Surrogate-model predictions

estimated r²SCAN+rVV10 run on hexagonal V₂AlC (0001)/orthorhombic SrSn (001) finished: work of separation (WoS) = 2.1 J/m2
estimated r²SCAN+rVV10 run on hexagonal Ta₂AlC (0001)/cubic LaS (100) finished: work of separation (WoS) = 2.15 J/m2